Estimates, from a fitted model

Columns: ML-estimated formation enthalpy [eV/atom]; ML-estimated atomic volume Ω [Å³]
B₂Nd, -0.59 13.11
CsF₄Sm, -3.95 18.71
cerium monocarbide, -0.47 18.91
HfBi2, -0.33 26.6
H₅Tb, -0.38 8.87
F₁₃NaPd₃, -1.52 13.31
BrNO, 0.08 21.5
B₂CrO₉Pr₂Sm, -3.27 11.78
K₂Te₅, -0.54 37.2
Cs3K(MoO4)2, -2.24 21.3
Cl₆Mo, -0.88 25.9
MnRu₂, -0.03 13.55
Ca₅Ga₃, -0.42 29.9
TaH5, 0.09 7.29
Br3Ta4, -0.59 22.4
CdSe₃Sr₂, -1.74 28.2